Surrogate-model predictions for possibly hypothetical materials:

Ca2TiMoO6 (P21/c) / ML-r²SCAN+U / hole density-of-states effective mass: 7.1 m_0
Y4Si3S12 (P21/c) / ML-DFT (r2SCAN) / hole density-of-states effective mass: 4.0 m_0
Ba3Cu2O4At2 (I4/mmm) / ML-DFT (r2SCAN) / in-plane electron effective mass m*_ab: 0.68 m_0
CuPd (110)/Si-terminated CoSi (111) interface / ML-r²SCAN+rVV10 (remark: this method failed a lab check) / θ_c: 38 °
SrLa2Zn2N4 (Immm) / ML-r²SCAN+rVV10 / magnetization M: 0.000 μB per atom
Al24Ag2Ge6Pd (P-1) / ML-DFT (r2SCAN) / optical reflectivity R at 633 nm: 73.3 %
SrNiSn5 (C2/m) / ML-DFT (r2SCAN) / energy of cohesion: 3.48 eV/atom
Y2Cr2Ag3Sb3F22 (P21/c) / ML-r²SCAN+U / predicted derivative of the smallest direct gap with respect to ln V: 1.55 eV